# A fitted model's guesses (not first-principles results)

Q: What does ML-DFT (r2SCAN) give for Y3RhIn3Ge2 in P-62m, #189?
A: The rms Fermi velocity is 5.09 ×10⁵ m/s.

Task: estimate the ML-DFT (r2SCAN) result for Fe3Co5NiGe3 in P4/mmm, #123.
Answer: rms Fermi velocity 5.96 ×10⁵ m/s